# Surrogate-model predictions for possibly hypothetical materials (not calculations)

Calculations on Ra3Ca2La2MgV2O14 (P-1) with ML-r2SCAN + SOC yield an energy separation of the spin-split conduction bands of 0.0 meV. Calculations on monoclinic LiZn2Be(B2O5)(BO3) (P2_1/c) with ML-r2SCAN + SOC yield an energy separation of the spin-split conduction bands of 0.0 meV. Calculations on tetragonal KCaMnH8 (I-4) with ML-r2SCAN + SOC yield an energy separation of the spin-split conduction bands of 0.1 meV. Calculations on HfCu2CN4 (I-42d) with ML-r2SCAN + SOC yield an energy separation of the spin-split conduction bands of 0.3 meV. With ML-r2SCAN + SOC, we obtain for monoclinic SrSn3S4 (Pm) an energy separation of the spin-split conduction bands of 56.0 meV. Calculations on C22H32N2O11 (P42/mcm) with ML-r2SCAN + SOC yield an energy separation of the spin-split conduction bands of 0.0 meV. Calculations on monoclinic ZnYAlTe2O2 (C2) with ML-r2SCAN + SOC yield an energy separation of the spin-split conduction bands of 1.2 meV. Calculations on BPSe4 (P222) with ML-r2SCAN + SOC yield an energy separation of the spin-split conduction bands of 0.2 meV. Calculations on orthorhombic Tm2TeSO (Amm2) with ML-r2SCAN + SOC yield an energy separation of the spin-split conduction bands of 1.3 meV. Calculations on H13C4N7O3 (P21) with ML-r2SCAN + SOC yield an energy separation of the spin-split conduction bands of 0.0 meV. With ML-r2SCAN + SOC, we obtain for monoclinic Ba4Ca9Si5N15 (P2/c) an energy separation of the spin-split conduction bands of 0.0 meV. Calculations on Cs3Ga2F9 (P63/mmc) with ML-r2SCAN + SOC yield an energy separation of the spin-split conduction bands of 0.0 meV. Calculations on Ca6Cu2AsP5Pd (P-1) with ML-r2SCAN + SOC yield an energy separation of the spin-split conduction bands of 0.0 meV. Calculations on rhombohedral Ba8RhP3Cl4 (R-3m) with ML-r2SCAN + SOC yield an energy separation of the spin-split conduction bands of 0.0 meV. With ML-r2SCAN + SOC, we obtain for P4Se10 (P-1) an energy separation of the spin-split conduction bands of 0.0 meV. With ML-r2SCAN + SOC, we obtain for SeOF2 (Pca21) an energy separation of the spin-split conduction bands of 12.7 meV. Calculations on monoclinic rubidium diuranate (Rb2U2O7) (P2_1/c) with ML-r2SCAN + SOC yield an energy separation of the spin-split conduction bands of 0.0 meV. Calculations on orthorhombic SnH2Se (Pnna) with ML-r2SCAN + SOC yield an energy separation of the spin-split conduction bands of 0.0 meV. With ML-r2SCAN + SOC, we obtain for orthorhombic Ca2OSe (Cmcm) an energy separation of the spin-split conduction bands of 0.0 meV. With ML-r2SCAN + SOC, we obtain for triclinic HfCu2SnO6 (P-1) an energy separation of the spin-split conduction bands of 0.0 meV. With ML-r2SCAN + SOC, we obtain for tetragonal Li3Mg2ZnAs3 (I-4m2) an energy separation of the spin-split conduction bands of 0.0 meV. Calculations on monoclinic BaLa2WO7 (P2_1/c) with ML-r2SCAN + SOC yield an energy separation of the spin-split conduction bands of 0.0 meV. With ML-r2SCAN + SOC, we obtain for CaTa8O18F6 (P1) an energy separation of the spin-split conduction bands of 5.2 meV. Calculations on monoclinic C8H3NOSe2 (P2_1/c) with ML-r2SCAN + SOC yield an energy separation of the spin-split conduction bands of 0.0 meV. With ML-r2SCAN + SOC, we obtain for Sr2HfTa2N6 (I4/mmm) an energy separation of the spin-split conduction bands of 0.0 meV. With ML-r2SCAN + SOC, we obtain for In4GaAs5 (Imm2) an energy separation of the spin-split conduction bands of 0.0 meV. Calculations on trigonal potassium indium tungstate (KInW2O8) (P-3m1) with ML-r2SCAN + SOC yield an energy separation of the spin-split conduction bands of 0.0 meV. With ML-r2SCAN + SOC, we obtain for CsP2 (P4/ncc) an energy separation of the spin-split conduction bands of 0.0 meV. With ML-r2SCAN + SOC, we obtain for LiCdOI (Pmma) an energy separation of the spin-split conduction bands of 0.0 meV. With ML-r2SCAN + SOC, we obtain for C3H5RbN4O3S (P21/c) an energy separation of the spin-split conduction bands of 0.0 meV. Calculations on monoclinic CdAg2Ge2S6 (Pc) with ML-r2SCAN + SOC yield an energy separation of the spin-split conduction bands of 0.0 meV. With ML-r2SCAN + SOC, we obtain for monoclinic Pb3S2Br2 (C2/m) an energy separation of the spin-split conduction bands of 0.0 meV.